SnAs2O7 (space group P21/c)
functional: ML-DFT-r2SCAN
bulk modulus: 38.9 GPa